Surrogate-model predictions

Sr at a Ga site beside an Al atom occupying an In site in InGaZnO4 (P2/m) (an ordered alloy) was studied in ML-HSE06, where its charge-conserving binding energy for Al_In(0) + Sr_Ga(-1) → Al_In–Sr_Ga(-1) equals 0.27 eV.

Li at an interstitial site with a single C atom replacing Si as its nearest neighbour in alpha-quartz SiO2 was studied in ML-estimated HSE06, where its energy lowering upon pairing, C_Si(0) + Li_i(-1) → C_Si–Li_i(-1) equals 2.17 eV.

The Ca_Ga-Ge_Ga complex in hexagonal GaN was studied in ML-estimated HSE06, where its fixed-charge binding energy (q = +1) equals 0.25 eV.

Substitutional Ti on the B sublattice next to interstitial Cr in BN (F-43m) was studied in ML-HSE06, where its pair binding energy for a Fermi level at the conduction band's bottom equals 1.77 eV.

Within ML-HSE06, an extra F atom between lattice sites as a nearest neighbour of the Co_i defect in germanium is found to have a complex binding energy with E_F at the valence band's top of 0.28 eV.

Within surrogate HSE06, a single Al atom replacing Si adjacent to one Mn atom in an interstitial position in diamond cubic Si is found to have a defect-pair binding energy for Al_Si(-1) + Mn_i(+2) → Al_Si–Mn_i(+1) of 1.2 eV.

Within ML-HSE06, a complex of one Ni atom in place of a host Zr atom and Hf at a site normally held by Zr at nearest-neighbour separation in monoclinic ZrO2 is found to have a defect-pair binding energy for Hf_Zr(0) + Ni_Zr(+1) → Hf_Zr–Ni_Zr(+1) of -0.02 eV.

The Cl_C-Sn_Si complex in 3C-SiC was studied in estimated HSE06, where its binding energy of the pair in charge state +1 equals 0.3 eV.